Machine-learning estimates for materials that may not exist:

Crystal & Space group & System & Functional & Remark & Result \\
\hline
GaP₂O₂N₃ & Pbam, orthorhombic & neutral oxygen vacancy defect, O-rich conditions & ML-r²SCAN & - & formation energy 4.21 eV \\
a-HfO₂ with a Ca₃Mo overlayer & - & - & ML-r²SCAN & a learned potential made the glass; this method failed a lab check & effective work function 3.25 eV \\